# Approximate values from a learned model for materials that may not exist (not first-principles results)

We ran ML-DFT-PBEsol on Fe2Al5Ge3 (P3m1) and found that its estimated band gap is 0.0 eV.

We ran ML-optB86b-vdW on Sn2MnS3 (P-3m1) and found that its estimated band gap is 0.0 eV.